Calculated results with some random noise added

- α-Al₂O₃ (space group R3̄c), Si-Zn pair (SiAl–ZnAl): approximate hybrid DFT (HSE06) binding energy (positive if they attract) (Fermi level at mid-gap) 0.52 eV
- diamond cubic Si (space group Fd-3m), Ga on Si's site next to Sn on Si's site: approximate hybrid DFT (HSE06) binding energy (positive if they attract) (Fermi level at mid-gap) 0.3 eV
- ZnTe (space group F4̄3m), migration of the Ca interstitial, zinc-blende, +2 charge state: approximate DFT (r2SCAN) migration barrier (in all three dimensions) 1.56 eV
- ZnGaInO₄ (space group P2/m), Al-vacancy pair (AlZn–VO), ordered alloy: approximate hybrid DFT (HSE06) binding energy (positive if they attract) (between neutral defects) -0.72 eV
- monoclinic ZrO₂ (space group P2₁/c), Ge-Hf pair (GeZr–HfZr): approximate hybrid DFT (HSE06) binding energy (positive if they attract) (Ge_Zr(0) + Hf_Zr(0) → Ge_Zr–Hf_Zr(0)) 0.04 eV
- AlLaO₃ (space group R3̄c), migration of the Hf interstitial, rhombohedral, +4 charge state: approximate hybrid DFT (HSE06) (remark: In r2SCAN a form with the displaced host atom further from the guest, or the host further rearranged, lies up to 0.5 eV below the lowest compact form) migration barrier (in all three dimensions) 3.65 eV
- wurtzite GaN (space group P6₃mc), Be-F pair (BeGa–FN): approximate hybrid DFT (HSE06) binding energy (positive if they attract) (between neutral defects) 3.81 eV
- ferroelectric orthorhombic HfO₂, Al-Si pair (AlHf–SiHf): approximate hybrid DFT (HSE06) transition level above valence band (-1/-3) 4.68 eV
- hexagonal BN, Mg-Si pair (MgB–SiB): approximate hybrid DFT (HSE06) binding energy (positive if they attract) (Mg_B(+1) + Si_B(+1) → Mg_B–Si_B(+2)) 0.15 eV
- 4H-SiC (space group P63mc), O on C's site next to S on C's site: approximate hybrid DFT (HSE06) binding energy (positive if they attract) (between neutral defects) 0.98 eV
- Cu (space group Fm-3m), Nb migration by the vacancy mechanism, fcc, on Cu's site, paired with a vacancy of Cu: approximate DFT (r2SCAN) migration barrier (in all three dimensions) 0.97 eV
- sinoite (Si₂N₂O), Al-Al pair (AlSi–AlSi): approximate hybrid DFT (HSE06) binding energy (positive if they attract) (Al_Si(-1) + Al_Si(-1) → Al_Si–Al_Si(-2)) -0.99 eV
- GaSb (space group F4̄3m), migration of the K interstitial, zinc-blende, +1 charge state: approximate DFT (r2SCAN) migration barrier (in all three dimensions) 1.59 eV
- cubic CdTe, Ag-Ga pair (AgCd–GaCd): approximate hybrid DFT (HSE06) binding energy (positive if they attract) (Ag_Cd(-1) + Ga_Cd(+1) → Ag_Cd–Ga_Cd(0)) 0.58 eV
- HfSiO4 (space group I41/amd), Pd migration by the interstitial mechanism, zircon-type, charge +2: approximate DFT (r2SCAN) migration barrier (along [0 0 1]) 0.54 eV
- zinc blende InP (space group F4̄3m), H-H pair (Hᵢ–Hᵢ): approximate hybrid DFT (HSE06) transition level above valence band (+2/0) 0.53 eV
- HfZrO4 (space group Pc), Y on Zr's site next to a vacancy of O, an ordered alloy: approximate hybrid DFT (HSE06) binding energy (positive if they attract) (Y_Zr(-1) + v_O(-2) → Y_Zr–v_O(-3)) -0.06 eV
- zinc-blende GaP (space group F-43m), S on P's site next to a vacancy of Ga: approximate hybrid DFT (HSE06) transition level above valence band (0/-1) 0.33 eV
- wurtzite AlN (space group P6₃mc), N-site vacancy (VN): approximate hybrid DFT (HSE06) transition level above valence band (+2/+1) 1.29 eV
- ZrSiO4 (space group I41/amd), F on O's site next to a vacancy of Zr: approximate hybrid DFT (HSE06) (remark: the host may rearrange around v_Zr(0)) binding energy (positive if they attract) (between neutral defects) 6.04 eV
- bixbyite Sc₂O₃, Al-F pair (AlSc–FO): approximate hybrid DFT (HSE06) binding energy (positive if they attract) (Fermi level at mid-gap) -0.08 eV
- zinc-blende GaAs (space group F-43m), Si on As's site next to a vacancy of As: approximate hybrid DFT (HSE06) (remark: v_As can rearrange into a lower defect) binding energy (positive if they attract) (Fermi level at the valence band's top) 1.05 eV
- quartz (SiO₂) (space group P3₂21), B-C pair (BSi–CSi): approximate hybrid DFT (HSE06) binding energy (positive if they attract) (between neutral defects) 1.12 eV
- β-Ga2O3 (space group C2/m), Cl on O's site next to Li on Ga's site: approximate hybrid DFT (HSE06) transition level below conduction band (0/-1) 3.4 eV
- zinc-blende SiGe (space group F-43m), As on Si's site next to interstitial O, an ordered alloy: approximate hybrid DFT (HSE06) (remark: As_Si–O_i(+1) can rearrange into a lower defect) binding energy (positive if they attract) (Fermi level at the conduction band's bottom) 0.26 eV
- TiO₂ (space group I4₁/amd), migration of the Mg interstitial, anatase, +2 charge state: approximate DFT (r2SCAN) migration barrier (in all three dimensions) 0.91 eV
- 2H-MoS2 (space group P63/mmc), F on S's site next to F on S's site: approximate hybrid DFT (HSE06) (remark: F_S–F_S(+2) has its parts in two layers) transition level above valence band (+2/+1) 0.04 eV
- rutile GeO₂, As incorporated on the Ge sublattice (AsGe): approximate hybrid DFT (HSE06) transition level above valence band (+1/-1) 3.49 eV
- cubic BAs (space group F-43m), C on As's site next to a vacancy of As: approximate hybrid DFT (HSE06) (remark: C_As–v_As(-1) can rearrange into a lower defect; C_As–v_As(-2) can rearrange into a lower defect; at or just beyond a band edge in HSE06) transition level above valence band (-1/-2) 2.17 eV
- zinc blende AlAs (space group F4̄3m), O-vacancy pair (OAs–VAs): approximate hybrid DFT (HSE06) (remark: the host may rearrange around O_As–v_As(+2); the host may rearrange around O_As–v_As(+1); O_As–v_As can rearrange into a lower defect) transition level above valence band (+2/+1) 0.91 eV
- Al₅Y₃O₁₂ (space group Ia3̄d), migration of the Cu interstitial, garnet, +2 charge state, unpaired electrons: 1: approximate hybrid DFT (HSE06) migration barrier (along [1 -1 -1]) 0.25 eV
- TaN (space group P6̄m2), migration of the H interstitial, WC-type: approximate DFT (r2SCAN) migration barrier (along [0 0 1]) 1.91 eV